Estimates from a network trained on simulations for known or invented materials

amorphous Si64P21Sr15 oxide by ML-r2SCAN+rVV10 (remark: a learned potential made the glass) => density 2.65 g/cc